Estimates for ideal, clean interfaces

We ran estimated r²SCAN+rVV10 on a hexagonal Hf₅Ge₃ (0001)/cubic ZnS (111)A junction (remark: this method failed a lab check: work of separation) and found that its work of separation is 2.32 J/m².
We ran estimated r²SCAN+rVV10 on a FeSi-type PdGa (100)/MgCu2-type ScNi₂ (100) junction and found that its work of separation is 3.3 J/m².
We ran estimated r²SCAN+rVV10 on a body-centered cubic Ta (100)/cubic Mg₂Sn (111) junction (remark: this method failed a lab check: work of separation) and found that its work of separation is 2.06 J/m².
When a hexagonal Mo₂GaC (0001)/cubic PbSe (100) junction is calculated with estimated r²SCAN+rVV10 (remark: this method failed a lab check: work of separation), the work of separation is 2.8 J/m².
We ran estimated r²SCAN+rVV10 on an orthorhombic V₂MoO₈ (010)/orthorhombic Bi₂GeO₅ (100) junction and found that its work of separation is 0.68 J/m².
When Cmcm YGe3(010) on P21/m HfSe3(001) is calculated with estimated r²SCAN+rVV10 (remark: this method failed a lab check: work of separation), the work of separation is 2.15 J/m².
We ran estimated r²SCAN+rVV10 on a hexagonal Ti (0001)/cubic NbO (110) junction and found that its work of separation is 3.27 J/m².
When a cubic La₂Hf₂O₇ (110)/cubic GaN (110) junction is calculated with estimated r²SCAN+rVV10, the work of separation is 1.02 J/m².
We ran estimated r²SCAN+rVV10 on P-3m1 CaI2(0001) on C2/m As2Te3(001) and found that its work of separation is 0.2 J/m².
We ran estimated r²SCAN+rVV10 on a tetragonal ZnSnP₂ (110)/orthorhombic BaMgF₄ (010) junction and found that its work of separation is 0.63 J/m².
When a B1 ThSe (100)/orthorhombic FeSe₂ (101) junction is calculated with estimated r²SCAN+rVV10 (remark: this method failed a lab check: work of separation), the work of separation is 1.92 J/m².
When Pnma Cd2GeAs4(001) on P2/c YTaO4(010) is calculated with estimated r²SCAN+rVV10, the work of separation is 0.49 J/m².
We ran estimated r²SCAN+rVV10 on a rhombohedral Bi₂Te₃ (0001)/cubic GaP (111)B junction and found that its work of separation is 0.41 J/m².
We ran estimated r²SCAN+rVV10 on a face-centered cubic Pd (110)/β-DyH₂ (111) junction and found that its work of separation is 3.24 J/m².
When a cubic LaMg₂ (100)/orthorhombic FeAl₃Si₂ (001) junction is calculated with estimated r²SCAN+rVV10, the work of separation is 3.04 J/m².
We ran estimated r²SCAN+rVV10 on a cubic Nb₃Ge (111)/rhombohedral SbI₃ (0001) junction (remark: this method failed a lab check: work of separation) and found that its work of separation is 1.63 J/m².